Values estimated by a neural network (not calculations).

1. MnP in Pmma, orthorhombic: ML-r2SCAN net moment 0.001 μB per atom
2. RbNi6(BF4)F12 in R3, rhombohedral: ML-r2SCAN net moment 0.013 μB per atom
3. BCoSi in Pnma, orthorhombic: ML-r2SCAN net moment 0.000 μB per atom
4. Lu10In3Sb3 in P-62m, hexagonal: ML-r2SCAN net moment 0.000 μB per atom
5. LiSiB in R3m, rhombohedral: ML-HSE06 net moment 0.000 μB per atom
6. MnB3N4 in Pm, monoclinic: ML-r2SCAN net moment 0.000 μB per atom
7. BaGaOsO5 in C2/c: ML-r²SCAN+U net moment 0.000 μB per atom
8. YTe3 in Cmcm, orthorhombic: ML-rev-vdW-DF2 net moment 0.000 μB per atom
9. AlNiRh2B in P4/mmm, tetragonal: ML-r2SCAN net moment 0.000 μB per atom
10. SrLa2SnTe2 in P-3m1, trigonal: ML-r2SCAN net moment 0.000 μB per atom
11. NaHoTi2O6 in Pmn2_1, orthorhombic: ML-r²SCAN+U (remark: 4f moments left out) net moment 0.000 μB per atom
12. CsAgPaS3 in Cmcm: ML-r²SCAN+rVV10 net moment 0.003 μB per atom
13. Sr3InAlO6 in R-3c: ML-r²SCAN+rVV10 net moment 0.000 μB per atom
14. Ca16FeGe15Si16 in R3, rhombohedral: ML-r²SCANh net moment 0.020 μB per atom
15. Ra2Be2Ga2O7 in P312: ML-r2SCAN net moment 0.000 μB per atom
16. Sc2AgGe2 in P2_1/c, monoclinic: ML-HSE06 net moment 0.000 μB per atom